## Si (111) covered by Mg2La, with interfacial Be
ML-r2SCAN results
interfacial energy γ: -0.08 J/m²

## ZnO (10-10) covered by RuSb
ML-r2SCAN results
interfacial energy γ: 1.18 J/m²

## Si (111) covered by ScNi2
ML-r2SCAN results
interfacial energy γ: -0.47 J/m²

## InGaP2 (110) covered by PtGe
ML-r2SCAN results
interfacial energy γ: 0.62 J/m²

## ZnTe (110) covered by Ti2Pd
ML-r2SCAN results
interfacial energy γ: 0.58 J/m²

## AlGaN2 (0001) covered by HfSi
ML-r2SCAN results
interfacial energy γ: 0.65 J/m²

## H-terminated diamond (100) covered by IrTe2
ML-r2SCAN results
interfacial energy γ: 1.00 J/m²

## GaN (0001) covered by WC
ML-r2SCAN results
interfacial energy γ: 2.39 J/m²

## SiGe (100) covered by ScB12
ML-r2SCAN results
interfacial energy γ: 1.47 J/m²

## WIr on In2AsP(110)
ML-r2SCAN results
interfacial energy γ: 1.11 J/m²

## α-Ga2O3 (0001) covered by BaSi6
ML-r2SCAN results
interfacial energy γ: -3.13 J/m²

## Si (110) covered by W5Si3
ML-r2SCAN results
interfacial energy γ: 1.42 J/m²

## La on GaAs(110)
ML-r2SCAN results
interfacial energy γ: -3.60 J/m²

## GaN (000-1) covered by MoNi4
ML-r2SCAN results
interfacial energy γ: 2.14 J/m²

## ScRu on InGaP2(110)
ML-r2SCAN results
interfacial energy γ: -0.88 J/m²

## IrTe2 on AlGaN2(000-1)
ML-r2SCAN results
interfacial energy γ: 2.01 J/m²

## Si (110) covered by Sc2Pt, with interfacial Li
ML-r2SCAN results
interfacial energy γ: 0.05 J/m²

## 6H-SiC (000-1) covered by ReSi
ML-r2SCAN results
interfacial energy γ: 1.95 J/m²

## SiGe (100) covered by YAu
ML-r2SCAN results
interfacial energy γ: 0.03 J/m²

## GaSb (100) covered by TaC
ML-r2SCAN results
interfacial energy γ: 1.58 J/m²

## AlGaN2 (0001) covered by NiGe
ML-r2SCAN results
interfacial energy γ: 1.70 J/m²

## H-terminated diamond (111) covered by La3In
ML-r2SCAN results
interfacial energy γ: -0.27 J/m²

## Ni2Si on AlN(0001)
ML-r2SCAN results
interfacial energy γ: 2.44 J/m²

## F-terminated diamond (111) covered by Nb4N5
ML-r2SCAN results
interfacial energy γ: -4.01 J/m²